## Ba2Pd4As3Tl in P-4m2
ML-r2SCAN results
ρ·λ: 16.9 ×10⁻¹⁶ Ω m²

## Tb3Ga2Co4 in C2/m
ML-r2SCAN results
ρ·λ: 25.2 ×10⁻¹⁶ Ω m²

## Rh3AuZn4 in Pmmm
ML-r2SCAN results
ρ·λ: 14.6 ×10⁻¹⁶ Ω m²

## CrHfO2 in R-3m
ML-r2SCAN results
ρ·λ: 25.1 ×10⁻¹⁶ Ω m²

## Sr6Cu11Sn2P16Au3 in P3m1
ML-r2SCAN results
ρ·λ: 31.4 ×10⁻¹⁶ Ω m²

## CuAuS2 in P63/mmc
ML-r2SCAN results
ρ·λ: 26.7 ×10⁻¹⁶ Ω m²

## In4TeAs2PtSe3 in P4/mmm
ML-r2SCAN+rVV10 results
ρ·λ: 29.3 ×10⁻¹⁶ Ω m²

## Ti5Ga5Fe8Ni2Pt4 in P4mm
ML-r2SCAN results
ρ·λ: 24.8 ×10⁻¹⁶ Ω m²

## HfRhGe in Pnma
ML-r2SCAN results
ρ·λ: 17.3 ×10⁻¹⁶ Ω m²

## YTc3Al9 in C2/m
ML-r2SCAN results
ρ·λ: 24.8 ×10⁻¹⁶ Ω m²

## Nb4Rh5Co in P-1
ML-r2SCAN results
ρ·λ: 16.8 ×10⁻¹⁶ Ω m²

## CuRh4Ta3 in Pmmm
ML-r2SCAN results
ρ·λ: 13.4 ×10⁻¹⁶ Ω m²